Machine-learning estimates, not calculations

Calculations on the N-terminated ditantalum nitride (11−21) (ε-Fe2N type)–platinum (111) interface with surrogate r2SCAN+rVV10 (remark: this method has passed no lab check, and failed one on pairs that react) yield a work of separation of 3.1 J/m².